Output of a DFT surrogate for possibly hypothetical materials (not calculations).

[ML-r²SCAN+rVV10 with HSE06 band edges] Rb2CaH4 (001) (I4/mmm) on AgAlTe2 (110) (I-42d): valence offset (film less substrate) = -0.7 eV
[ML-r²SCAN+rVV10 with HSE06 band edges] AlP (110) (F-43m) on ZnCr2O4 (110) (Fd-3m): valence offset (film less substrate) = 1.3 eV
[ML-r²SCAN+rVV10 with HSE06 band edges] C2/c Ta2O5(110) on C2/m MnPS3(001): valence offset (film less substrate) = 0.0 eV
[ML-r²SCAN+rVV10 with HSE06 band edges] SrSe (100) (Fm-3m) on CuGaSe2 (110) (I-42d): valence offset (film less substrate) = -0.6 eV
[ML-r²SCAN+rVV10 with HSE06 band edges] SrZn2P2 (10-11) (P-3m1) on Cu2HgGeS4 (001) (I-42m): valence offset (film less substrate) = 0.9 eV
[ML-r²SCAN+rVV10 with HSE06 band edges] AlInP2 (100) (P-4m2) [zincblende (110)] on ZrO2 (100) (Pca21): valence offset (film less substrate) = 3.3 eV
[ML-r²SCAN+rVV10 with HSE06 band edges] BiOCl (001) (P4/nmm) on AlInAs2 (100) (P-4m2) [zincblende (110)]: valence offset (film less substrate) = -3.2 eV
[ML-r²SCAN+rVV10 with HSE06 band edges] BiOI (001) (P4/nmm) on TmNiSb (110) (F-43m) (remark: 4f levels left out): valence offset (film less substrate) = -2.6 eV